crystal & space group & system & method & remark & result \\
\hline
Ra5Nb2O9 & I4/mmm & - & ML-DFT-PBEsol & - & resistivity at 300 K 31.3 μΩ cm \\
Sc2NiCd3 & Cmcm, No. 63 & - & ML-DFT-r2SCAN & - & formation energy -0.25 eV/atom \\
TiO(SeO3) & P2_12_12_1, No. 19 & - & ML-r2SCAN+rVV10 & - & static dielectric constant 25.5 \\
SnAs2S6 & R3, No. 146 & As vacancy hopping, ion charge: 2, path: the easiest & ML-r2SCAN+rVV10 on a learned potential's paths & - & migration barrier 1.14 eV \\
Pd2SiP & Amm2, No. 38 & - & ML-DFT-r2SCAN & - & estimated band gap 0.00 eV \\
Cd0.6875Zn0.3125S/GaSb0.1875As0.8125 heterojunction (substrate: GaAs(110)) & - & - & ML-HSE06 with spin–orbit coupling & this method failed a lab check & electron barrier from the first layer into the second 0.41 eV \\
P3_121 GeO2 (10-10)/P6_3mc ZnO (11-20) interface & - & - & ML-r2SCAN+rVV10 with HSE06 band edges & - & valence offset (film less substrate) -1.49 eV \\
MgMo2O7 & P2_1/c, No. 14 & (Mg_Mo + Mo_Mg) defect complex, charge: 0 & ML-DFT-r2SCAN & - & energy to exchange two nearby atoms 4.83 eV \\
film of Fm-3m Cu (100) on R-3c AlF3 (01-12) & - & - & ML-r2SCAN+rVV10 with HSE06 band edges & this method failed a lab check & electron barrier 1.82 eV \\
NiRuCuZn & F-43m & neutral Zn vacancy, Zn-rich & ML-DFT-r2SCAN & - & formation energy 2.06 eV \\
InAs/In0.6875Ga0.3125As0.4375Sb0.5625 heterojunction (substrate: InP(001)) & - & - & ML-HSE06 with spin–orbit coupling & this method failed a lab check & hole barrier from the first layer into the second -0.56 eV \\
F-43m BAs(110) on P21/c Ba3P14(10-1) & - & - & ML-r2SCAN+rVV10 with HSE06 band edges & - & valence offset (film less substrate) 1.08 eV \\
ordered Zn0.25Cd0.75S & R3m, No. 160 & Zn_i diffusion, ion charge: 2, path: the easiest & ML-r2SCAN on a learned potential's paths & - & migration barrier 0.86 eV \\
Li2HgSiTe3Se & Cm, No. 8 & - & ML-r2SCAN+rVV10 & - & shear modulus 12.4 GPa \\
AlAs0.3125P0.6875/AlAs0.75Sb0.25 on AlAs(001) & - & - & ML-HSE06 with spin–orbit coupling & this method failed a lab check & hole barrier from the first layer into the second -0.72 eV \\
BeIrO5 & P-1, No. 2 & - & ML-DFT-r2SCAN & without LO-TO splitting & highest zone-center phonon 1040 cm-1 \\